Estimated by a model fitted to DFT

According to surrogate r2SCAN+rVV10, P4/mbm Hf3Si2(100) on I4/mmm ZrH2(101) has a work of separation of 2.5 J m-2.